Estimates for ideal, clean interfaces

formula	method	work per unit area to separate the interface into two free surfaces [J/m^2]
CuS(0001) with a Ni(111) overlayer	ML-estimated r2SCAN+rVV10	2.4